crystal  symmetry  system  functional  median mean free path of heat-carrying phonons [nm]
MgInO(BO3)  Pnma  at 300 K  ML-DFT-r2SCAN  38
CsAc5Te8  C2/m  at 300 K  ML-DFT-r2SCAN  14.7
LiSiAsSe  Pca2_1, orthorhombic  300 K  ML-r2SCAN+rVV10  96
CsYMgSe3  Cmcm, orthorhombic  300 K  ML-r2SCAN+rVV10  11.1
YScV2O8  I-4m2  at 300 K  ML-DFT-r2SCAN  5.1
Rb2K2BeP2  R-3m, rhombohedral  300 K  ML-r2SCAN+rVV10  15.5
LiCaCoH6  F-43m, cubic  300 K  ML-DFT-r2SCAN  18.8
BaMo2O6  C2/m, monoclinic  300 K  ML-r2SCAN+U  10.1
La4Y2Zr3O15  Pnma  at 300 K  ML-DFT-r2SCAN  30.0
MgNi7S16  Pmc2_1, orthorhombic  300 K  ML-DFT-r2SCAN  45
CoSb2O4  P4_2/m, tetragonal  300 K  ML-r2SCAN+U  16.4
NiB2Br8  C2/c, monoclinic  300 K  ML-r2SCAN+U+rVV10  8.5
PO2F  Pbam, orthorhombic  300 K  ML-r2SCAN+rVV10  6.8
RbMgBr3  P6_3/mmc, hexagonal  300 K  ML-r2SCAN+rVV10  2.29
SrAl4O7  P2_1/c, monoclinic  300 K  ML-DFT-r2SCAN  14.0
Y2Co2O7  Fd-3m, cubic  300 K  ML-r2SCAN+U  65
Rb3ThTlSe4  I41/amd  at 300 K  ML-r2SCAN+rVV10  8.9
Mg2SnO4  Fd-3m, cubic  300 K  ML-DFT-r2SCAN  114
KV5S8  Cm  at 300 K  ML-DFT-r2SCAN  25.3
Na2MnGeTe2S2  C2, monoclinic  300 K  ML-DFT-r2SCAN  15.7
LuMg2AsSe5  P3121  at 300 K  ML-r2SCAN+rVV10  21.5
BiSiF7  P2_1, monoclinic  300 K  ML-DFT-r2SCAN  4.5
MgGaSbSe4  I-4, tetragonal  300 K  ML-r2SCAN+rVV10  20.3
ScLa2MoO6  C2/c, monoclinic  300 K  ML-r2SCAN+U  45